# ML estimates for known or invented materials (not first-principles results)

We ran ML-DFT-HSE06 on Y2SbP [P4/mmm] and found that its estimated band gap is 0.0 eV. When PtSiAs [P21] is calculated with ML-DFT-HSE06, the estimated band gap is 0.6 eV. We ran ML-DFT-HSE06 on Sr4GdCu3O9 [Pm-3n] and found that its estimated band gap is 0.0 eV. We ran ML-G0W0 with spin-orbit coupling on nitrosonium hexafluoroarsenate [Pa-3] and found that its estimated band gap is 7.8 eV. We ran ML-DFT-HSE06 on SrThN2 [P3m1] and found that its estimated band gap is 2.4 eV. We ran ML-G0W0 with spin-orbit coupling on Rb4SbNb3O12 [P-1] and found that its estimated band gap is 5.7 eV. When Rb5CuBi2 [Pn-3m] is calculated with ML-DFT-HSE06, the estimated band gap is 0.9 eV. We ran ML-GW (G0W0@r²SCAN) on strontium pyrovanadate [P-1] and found that its estimated band gap is 5.8 eV. When CaPoO3 [Pnma] is calculated with ML-HSEsol, the estimated band gap is 3.8 eV. We ran ML-DFT-HSE06 on PtSnSe [R3] and found that its estimated band gap is 0.7 eV. We ran ML-DFT-HSE06 on TlEu(NO3)2 [C2/c] and found that its estimated band gap is 2.2 eV. When V2GeO4 [Pmma] is calculated with ML-DFT-HSE06, the estimated band gap is 1.5 eV. We ran ML-DFT-HSE06 on Ra3Y2MoC3N10 [P-1] and found that its estimated band gap is 2.3 eV. When K3VSe4 [I-43m] is calculated with ML-DFT-HSE06, the estimated band gap is 2.0 eV. We ran ML-DFT-HSE06 on ZnAl4As4S [R3] and found that its estimated band gap is 2.3 eV. We ran ML-PBE0 on Ba2CaZr4B2O14 [I-42m] and found that its estimated band gap is 5.7 eV. We ran ML-DFT-HSE06 on TaTiSe3S [P-3] and found that its estimated band gap is 0.0 eV. We ran ML-DFT-HSE06 on C15H15BrMo2O3 [P-1] and found that its estimated band gap is 3.2 eV. When ScSeCl [Pmmn] is calculated with ML-DFT-HSE06, the estimated band gap is 2.4 eV. When C7H8Br2 [P-1] is calculated with ML-DFT-HSE06, the estimated band gap is 4.4 eV. We ran ML-HSE06+D3 on HgAl2Se4 [P4/nnc] and found that its estimated band gap is 2.3 eV. When KNaPaCl6 [P-31c] is calculated with ML-DFT-HSE06, the estimated band gap is 3.4 eV. When RbVGeMo3Cl15 [Cm] is calculated with ML-DFT-HSE06, the estimated band gap is 1.5 eV. We ran ML-GW (G0W0@r²SCAN) on YZrNbPb2O9 [I-42m] and found that its estimated band gap is 2.2 eV. We ran ML-DFT-HSE06 on Lu2NbO5(OH) [P21/c] and found that its estimated band gap is 5.0 eV. We ran ML-DFT-HSE06 on Ca2Eu4In3Os3S21 [P-1] and found that its estimated band gap is 0.0 eV. When Tm4Mo3W3O24 [P-1] is calculated with ML-DFT-HSE06 (remark: 4f levels left out), the estimated band gap is 4.7 eV. When FeTi3TaO10 [Fdd2] is calculated with ML-DFT-HSE06, the estimated band gap is 3.6 eV. When BaCaLa8Sn6Pt3 [I4/mmm] is calculated with ML-DFT-HSE06, the estimated band gap is 0.0 eV. We ran ML-GW (G0W0@r²SCAN) on indium monoxide [Immm] and found that its estimated band gap is 2.0 eV. When Al4InSn4Ge2As13 [Fmmm] is calculated with ML-DFT-HSE06, the estimated band gap is 0.6 eV. We ran ML-DFT-HSE06 on Rb2PbZnS4 [P212121] and found that its estimated band gap is 2.3 eV.